Surrogate-model predictions

{"compound": "BiVO4(010) (C2/c)/InTaO4(110) (P2/c) junction", "method": "ML-estimated r2SCAN+rVV10", "ideal work of separation [J/m²]": 0.91}
{"compound": "Au(100) (Fm-3m)/Ba3MgNb2O9(01-11) (P-3m1) junction", "method": "ML-estimated r2SCAN+rVV10", "remark": "this method failed a lab check: work of separation", "ideal work of separation [J/m²]": 0.95}
{"compound": "Al(001) on TaB(111) (CrB structure)", "method": "ML-estimated r2SCAN+rVV10", "remark": "this method has passed no lab check, and failed one on pairs that react", "ideal work of separation [J/m²]": 3.45}
{"compound": "RbPrSe2(10-11) (R-3m)/AlGaN2(010) (Pmc2_1) [wurtzite (10-10)] junction", "method": "ML-estimated r2SCAN+rVV10", "ideal work of separation [J/m²]": 0.68}
{"compound": "P6/mmm La10Si8O3(10-10) on I-42d CdSnAs2(110)", "method": "ML-estimated r2SCAN+rVV10", "remark": "this method failed a lab check: work of separation", "ideal work of separation [J/m²]": 1.39}
{"compound": "Fm-3m PbSe(111) on R-3m RbLuO2(10-14)", "method": "ML-estimated r2SCAN+rVV10", "ideal work of separation [J/m²]": 0.65}
{"compound": "La2O2Te(102) (I4/mmm)/SrCaSn(001) (Pnma) junction", "method": "ML-estimated r2SCAN+rVV10", "ideal work of separation [J/m²]": 0.72}
{"compound": "SrIn2P2(0001) (P6_3/mmc)/SrF2(111) (Fm-3m) junction", "method": "ML-estimated r2SCAN+rVV10", "ideal work of separation [J/m²]": 0.36}
{"compound": "LaCuO3(11-20) (R-3c)/NbRu(101) (P4/mmm) junction", "method": "ML-estimated r2SCAN+rVV10", "ideal work of separation [J/m²]": 5.13}
{"compound": "AgGaS2(101) (I-42d)/CuGaO2(01-12) (R-3m) junction", "method": "ML-estimated r2SCAN+rVV10", "ideal work of separation [J/m²]": 0.95}
{"compound": "NiO(100) (Fm-3m)/BaAgP(10-12) (P6_3/mmc) junction", "method": "ML-estimated r2SCAN+rVV10", "ideal work of separation [J/m²]": 0.82}
{"compound": "ScSb(100) (Fm-3m)/YSi2(001) (I4_1/amd) junction", "method": "ML-estimated r2SCAN+rVV10", "ideal work of separation [J/m²]": 1.18}